Estimated by a model fitted to DFT

Q: What does ML-predicted r²SCAN+rVV10 give for Fm-3m Ag(100) on an I41md NbAs(103) substrate?
A: The work of interfacial separation is 1.7 J/m².

Task: estimate the ML-predicted r²SCAN+rVV10 result for P213 CoSi(100) on an I4/mmm TiH2(112) substrate.
Answer: work of interfacial separation 2.67 J/m²